{"compound": "CuGa3As2Se2", "space_group": "P-4m2", "system": "Ga-on-Cu antisite (Ga_Cu), Δμ at the growth limit of lowest defect ΔHf", "method": "ML-r2SCAN with HSE06 band edges", "remark": "further charges may be stable", "E_form (EF at midgap) [eV]": 0.73}